Calculated results with some random noise added

4H-silicon carbide, F–B defect pair (F(C)–B(C)) by approximate HSE06 → transition level ε(+2/0) measured down from the CBM 1.73 eV
InGaZnO4 (P2/m), Li on Zn's site next to a vacancy of Ga, an ordered alloy by approximate HSE06 (remark: the host may rearrange around Li_Zn–v_Ga(+2); the host may rearrange around Li_Zn–v_Ga(+1); Li_Zn–v_Ga can rearrange into a lower defect) → transition level ε(+2/+1) measured from the VBM 0.69 eV
wurtzite AlN (P63mc), Ga on Al's site next to interstitial H by approximate HSE06 → Eb (n-type limit, EF = Ec, energy cost of separating the pair) 0.38 eV
2H-MoS2 (P63/mmc), Cl on S's site next to W on Mo's site by approximate HSE06 → Eb (EF = Ev + Eg/2, energy cost of separating the pair) -0.18 eV